Estimates only: a machine-learned model predicted what each named method would give, and no value below is a calculation or measurement. Some random noise has been added.

Note that the ML-estimated HSE06 binding energy (positive = bound) for neutral pair from neutral constituents for Ti on B's site next to interstitial Pd in cubic BAs (F-43m) is about 2.9 eV.
ML-estimated HSE06 | Na at an interstitial site neighboring Cl at an interstitial site in cubic Y2O3 | binding energy of the complex (neutral defects, positive = bound) | 4.5 eV
Property: binding energy Eb for neutral defects (energy released on pairing); system: a substitutional sulfur impurity at the carbon site next to a carbon interstitial in 4H-carborundum; ML-estimated HSE06 value: 1.0 eV.
For a system consisting of a Bi-on-Zn substitution next to a Zn interstitial in cubic zinc(II) sulfide, the ML-estimated HSE06 association energy (> 0 is attractive) for neutral pair from neutral constituents is 1.5 eV.
